Machine-learning estimates:

| Formula | Symmetry | Functional | m* of holes parallel to the (001) plane [m₀] |
|---|---|---|---|
| trigonal BaIr(AsO4)2 | P-3, trigonal | ML-r2SCAN | 6.8 |
| MgCdBr4 | R-3m | ML-r2SCAN+rVV10 | 2.26 |
| In2TlBr6 | R3 | ML-r2SCAN+U+rVV10 | 5.0 |
| CsSrYBr6 | P-31c | ML-r2SCAN+rVV10 | 10.8 |
| rhombohedral strontium bismuth iridium oxide Sr2BiIrO6 | R-3, rhombohedral | ML-r2SCAN | 2.71 |
| tetragonal Sr4Cu2WMoO12 | P4/m, tetragonal | ML-r2SCAN | 2.28 |
| AgAlSiO4 | R3c | ML-r2SCAN | 10.1 |
| rhombohedral tin platinum oxide Sn3PtO8 | R-3m, rhombohedral | ML-r2SCAN+U+rVV10 | 3.6 |
| Tl10ZnTe4Br4 | I4/mcm | ML-r2SCAN+rVV10 | 0.34 |
| rhombohedral lithium tin selenide Li8SnSe6 | R-3, rhombohedral | ML-r2SCAN | 1.51 |
| tetragonal RbIn(NH2)4 | P4/n, tetragonal | ML-r2SCAN+rVV10 | 9.9 |
| tetragonal sodium lithium platinum fluoride NaLiPtF6 | P4_2/mnm, tetragonal | ML-r2SCAN | 8.8 |